Estimated by a model fitted to DFT

Ta$_2$C(0001) covered by Ta$_5$N$_6$(0001) was studied in surrogate r2SCAN+rVV10, where its work of separation W$_{sep}$ equals 2.8 J/m².